This document contains no calculations or measurements, only machine-learned estimates of what each named method would give. Some random noise has been added.

Method: ML-estimated DFT-HSE06; property: binding energy for neutral defects (positive = bound); structure: Br on As's site next to interstitial B in zinc-blende AlAs (F-43m); value: 1.4 eV.
Next is Al at a site normally held by Si at the interface of Si(111) with an overlayer of TiCu₂Al (relaxed from COD 1541231) (remark: an idealized interface), where ML-estimated DFT-r2SCAN puts the segregation energy (negative when the best interface site is more stable than a site inside the semiconductor) at about -1.4 eV.
Entry for a layer of Al(111) on a substrate of C49-structured TiSi₂(010) with 5.6 O atoms per square nanometre sandwiched between them (remark: this method has passed no lab check, and failed one on pairs that react): ML-estimated r2SCAN+rVV10 relaxed adhesion energy (work per area to split the interface, minimized over which surface keeps the impurity) = 1.6 J/m^2.
ML-estimated DFT-HSE06 | the carbon-aluminum pair (C_i–Al_Si) in zinc-blende Si0.5Ge0.5 (compositionally ordered alloy) | binding energy (positive if they attract) (between neutral defects) | about 1.3 eV
We consider a single Au interstitial at the boundary between Ge(110) and a film of TiSi₂ (remark: an idealized interface), for which the ML-estimated DFT-r2SCAN solute segregation energy (energy with the dopant at its preferred interface site less that with it in the semiconductor) is -2.56 eV.
The segregation energy (final minus initial energy as the dopant leaves the semiconductor interior for the best interface site) for substitutional Al on the Si site at the interface of Si(111) with an overlayer of ReSi (remark: an idealized interface), according to ML-estimated DFT-r2SCAN, is -1.4 eV.
Question: For an overlayer of TiN(001) on CaF₂(110) with 0.61 ML of H at the buried interface (remark: this method failed a lab check: a work of adhesion's change between two substrates), what is the work of separation after relaxation in ML-estimated r2SCAN+rVV10? Answer: 0.47 J/m^2.
For a Ti atom occupying a La lattice site complexed with a Cl atom occupying an O lattice site in rhombohedral LaAlO3 (#167), ML-estimated DFT-HSE06 gives the pair binding energy (neutral pair from neutral constituents, positive if bound) as 1.9 eV.
The relaxed work of adhesion for Nb(110)/Ta₂C(0001) with a sheet density of 1.1e15 H atoms per cm² between film and substrate (remark: not checked against measurements), according to ML-estimated DFT-r2SCAN, is 3.78 J/m^2.
When a dopant-vacancy complex of composition MgAlV in germanium (Ge) is treated with ML-estimated DFT-HSE06, the total binding energy (fully separated minus clustered, neutral charge states throughout) is about 2.1 eV.
